Learned estimates of DFT results

In0.875Ga0.125As/In0.1875Al0.8125As0.4375Sb0.5625 on InAs(001)
functional: ML-HSE06 with spin–orbit coupling
remark: this method failed a lab check
conduction band offset of the second layer with respect to the first layer: 1.2 eV

junction between Mg0.1875Zn0.8125O and GaN, pseudomorphic on ZnO(0001)
functional: ML-HSE06 with spin–orbit coupling
remark: this method failed a lab check
conduction band offset of the second layer with respect to the first layer: 0.0 eV

junction between Zn0.375Cd0.625Se and In0.4375Ga0.5625Sb, pseudomorphic on GaSb(001)
functional: ML-HSE06 with spin–orbit coupling
remark: this method failed a lab check
conduction band offset of the second layer with respect to the first layer: 0.4 eV

In0.375Ga0.625As/GaAs0.875P0.125 on GaAs(001)
functional: ML-HSE06 with spin–orbit coupling
remark: this method failed a lab check
conduction band offset of the second layer with respect to the first layer: 0.4 eV

Zn0.125Mg0.875S0.3125Se0.6875/Cd0.6875Mg0.3125S0.625Se0.375 on InP(001)
functional: ML-HSE06 with spin–orbit coupling
remark: this method failed a lab check
conduction band offset of the second layer with respect to the first layer: -0.9 eV

junction between Al0.0625Ga0.9375As and AlAs, pseudomorphic on InP(110)
functional: ML-HSE06 with spin–orbit coupling
remark: this method failed a lab check
conduction band offset of the second layer with respect to the first layer: 0.6 eV

junction between GaAs0.6875P0.3125 and In0.125Al0.1875Ga0.6875As, pseudomorphic on InAs(001)
functional: ML-HSE06 with spin–orbit coupling
remark: this method failed a lab check
conduction band offset of the second layer with respect to the first layer: 0.0 eV

junction between Ge and In0.25Al0.75As0.625Sb0.375, pseudomorphic on InAs(001)
functional: ML-HSE06 with spin–orbit coupling
remark: this method failed a lab check
conduction band offset of the second layer with respect to the first layer: 0.9 eV

junction between In0.125Ga0.875P and In0.125Al0.875P, pseudomorphic on AlAs0.625Sb0.375(001)
functional: ML-HSE06 with spin–orbit coupling
remark: this method failed a lab check
conduction band offset of the second layer with respect to the first layer: -0.1 eV

GaSb/InAs0.8125P0.1875 on GaSb(001)
functional: ML-HSE06 with spin–orbit coupling
remark: this method failed a lab check
conduction band offset of the second layer with respect to the first layer: -0.8 eV

junction between In0.3125Al0.6875As0.6875Sb0.3125 and In0.25Ga0.75As0.6875Sb0.3125, pseudomorphic on In0.125Ga0.875Sb(110)
functional: ML-HSE06 with spin–orbit coupling
remark: this method failed a lab check
conduction band offset of the second layer with respect to the first layer: -0.7 eV

junction between InAs0.9375Sb0.0625 and Al0.625Ga0.375As0.125Sb0.875, pseudomorphic on InP(001)
functional: ML-HSE06 with spin–orbit coupling
remark: this method failed a lab check
conduction band offset of the second layer with respect to the first layer: 1.1 eV

junction between In0.875Ga0.125As0.125P0.875 and Hg0.4375Mg0.5625S, pseudomorphic on InP(110)
functional: ML-HSE06 with spin–orbit coupling
remark: this method failed a lab check
conduction band offset of the second layer with respect to the first layer: -0.1 eV

junction between In0.5625Al0.1875Ga0.25As and In0.8125Al0.0625Ga0.125As0.375P0.625, pseudomorphic on GaSb(110)
functional: ML-HSE06 with spin–orbit coupling
remark: this method failed a lab check
conduction band offset of the second layer with respect to the first layer: 0.1 eV

Hg0.1875Zn0.8125S0.8125Te0.1875/Si0.5Ge0.5 on Ge(110)
functional: ML-HSE06 with spin–orbit coupling
remark: this method failed a lab check
conduction band offset of the second layer with respect to the first layer: 0.2 eV

junction between Ge and Al0.75Ga0.25As0.75Sb0.25, pseudomorphic on Ge(110)
functional: ML-HSE06 with spin–orbit coupling
remark: this method failed a lab check
conduction band offset of the second layer with respect to the first layer: 0.0 eV

In0.875Al0.125As/In0.9375Al0.0625P on InP(110)
functional: ML-HSE06 with spin–orbit coupling
remark: this method failed a lab check
conduction band offset of the second layer with respect to the first layer: 0.3 eV

junction between AlSb and Hg0.25Zn0.1875Mg0.5625Se, pseudomorphic on InP(001)
functional: ML-HSE06 with spin–orbit coupling
remark: this method failed a lab check
conduction band offset of the second layer with respect to the first layer: -0.7 eV

Hg0.0625Cd0.9375S0.25Se0.75/AlAs0.0625Sb0.9375 on MgSe0.625Te0.375(001)
functional: ML-HSE06 with spin–orbit coupling
remark: this method failed a lab check
conduction band offset of the second layer with respect to the first layer: 1.3 eV

Hg0.6875Cd0.3125S0.8125Se0.1875/Hg0.5625Zn0.4375Se0.6875Te0.3125 on GaSb(001)
functional: ML-HSE06 with spin–orbit coupling
remark: this method failed a lab check
conduction band offset of the second layer with respect to the first layer: 0.3 eV

junction between Si0.03125Ge0.96875 and ZnS0.375Se0.625, pseudomorphic on Ge(001)
functional: ML-HSE06 with spin–orbit coupling
remark: this method failed a lab check
conduction band offset of the second layer with respect to the first layer: 0.0 eV

junction between Si0.75Ge0.1875Sn0.0625 and Si0.90625Ge0.09375, pseudomorphic on Si0.25Ge0.75(001)
functional: ML-HSE06 with spin–orbit coupling
remark: this method failed a lab check
conduction band offset of the second layer with respect to the first layer: -0.2 eV

In0.0625Ga0.9375As/In0.375Ga0.625P on GaAs(001)
functional: ML-HSE06 with spin–orbit coupling
remark: this method failed a lab check
conduction band offset of the second layer with respect to the first layer: 0.3 eV

GaSb/In0.875Al0.0625Ga0.0625P on InSb(001)
functional: ML-HSE06 with spin–orbit coupling
remark: this method failed a lab check
conduction band offset of the second layer with respect to the first layer: -0.3 eV